Estimates from a network trained on simulations for real and hypothetical materials:

Calculations on the β-(AlxGa1−x)2O3 (x = 0.375)/β-(AlxGa1−x)2O3 (x = 0.625) heterojunction on β-Al0.5Ga1.5O3(010) with an ML model of a dielectric-dependent hybrid + spin-orbit coupling (remark: this method failed a lab check) yield a valence band discontinuity ΔE_v (positive if higher in β-Al0.75Ga1.25O3) of 0.08 eV.
Calculations on a (10-1) slab of monoclinic Cu2 F8 Ti1 (C2/m, no. 12) (from the bulk band edges) with ML-HSE yield an ionization potential (IP) of 9.92 eV.
Calculations on monoclinic Bi2 Ni1 O6 Sn1 (P21/c, no. 14) with ML-r2SCAN+U (remark: without LO-TO splitting) yield an ω_max(Γ) of 607 cm-1.
With ML-r²SCAN, we obtain for Co and Al on each other's sites in tetragonal Al1 Co1 La1 (P4/nmm, no. 129) (charge: 0) an E_f (close antisite pair) of 1.61 eV.